{"compound": "Mo4Nb5Zn", "space_group": "P4/mmm", "method": "ML-DFT (r2SCAN)", "DOS(EF) [per eV per atom]": 0.593}
{"compound": "AlBa2Pd6Zr", "space_group": "P4/mmm", "method": "ML-DFT (r2SCAN)", "DOS(EF) [per eV per atom]": 0.377}
{"compound": "Ge2SnSr2", "space_group": "Cmmm", "method": "ML-DFT (r2SCAN)", "DOS(EF) [per eV per atom]": 0.340}
{"compound": "Mg2In8Co8CuBi3", "space_group": "P-4m2", "method": "ML-DFT (r2SCAN)", "DOS(EF) [per eV per atom]": 0.390}
{"compound": "Al5Ru9Ti3Zn15", "space_group": "R3m", "method": "ML-DFT (r2SCAN)", "DOS(EF) [per eV per atom]": 0.294}
{"compound": "CuHf5N6Zr2", "space_group": "P-43m", "method": "ML-DFT (r2SCAN)", "DOS(EF) [per eV per atom]": 0.277}
{"compound": "Al8CaNi4", "space_group": "I4/mmm", "method": "ML-DFT (r2SCAN)", "DOS(EF) [per eV per atom]": 0.312}
{"compound": "HfPd2Zn3", "space_group": "C2/m", "method": "ML-DFT (r2SCAN)", "DOS(EF) [per eV per atom]": 0.360}
{"compound": "CoGa6In", "space_group": "P4/mmm", "method": "ML-DFT (r2SCAN)", "DOS(EF) [per eV per atom]": 0.366}
{"compound": "CeLaPt2Y4", "space_group": "P4mm", "method": "ML-DFT (r2SCAN)", "DOS(EF) [per eV per atom]": 0.92}
{"compound": "Co5Ga2Sc2Ti", "space_group": "P4/mbm", "method": "ML-DFT (r2SCAN)", "DOS(EF) [per eV per atom]": 0.308}
{"compound": "Co2SiP4", "space_group": "Fd-3m", "method": "ML-DFT (r2SCAN)", "DOS(EF) [per eV per atom]": 0.346}
{"compound": "Mg3NiO2", "space_group": "Immm", "method": "ML-DFT (r2SCAN)", "DOS(EF) [per eV per atom]": 0.114}
{"compound": "La5Al2S8", "space_group": "P4/mbm", "method": "ML-DFT (r2SCAN)", "DOS(EF) [per eV per atom]": 0.293}
{"compound": "CoPt2Si2", "space_group": "P4/mbm", "method": "ML-DFT (r2SCAN)", "DOS(EF) [per eV per atom]": 0.258}
{"compound": "Ca2PdGa7", "space_group": "P-4m2", "method": "ML-DFT (r2SCAN)", "DOS(EF) [per eV per atom]": 0.293}
{"compound": "Mn6TiZr6", "space_group": "P6/mmm", "method": "ML-DFT (r2SCAN)", "DOS(EF) [per eV per atom]": 0.78}
{"compound": "CNOTi6", "space_group": "P42nm", "method": "ML-DFT (r2SCAN)", "DOS(EF) [per eV per atom]": 0.508}
{"compound": "Ag6InZn6", "space_group": "Immm", "method": "ML-DFT (r2SCAN)", "DOS(EF) [per eV per atom]": 0.230}
{"compound": "Sc2TiMn5Si2", "space_group": "Cmmm", "method": "ML-DFT (r2SCAN)", "DOS(EF) [per eV per atom]": 0.639}
{"compound": "CuPu24S11Si3Te12", "space_group": "Pm", "method": "ML-r²SCAN+rVV10", "DOS(EF) [per eV per atom]": 0.654}
{"compound": "Hf5Zn4", "space_group": "C2/m", "method": "ML-DFT (r2SCAN)", "DOS(EF) [per eV per atom]": 0.712}
{"compound": "AgHg2Sc", "space_group": "Pnma", "method": "ML-DFT (r2SCAN)", "DOS(EF) [per eV per atom]": 0.472}
{"compound": "Al2PdSc", "space_group": "Pnma", "method": "ML-DFT (r2SCAN)", "DOS(EF) [per eV per atom]": 0.343}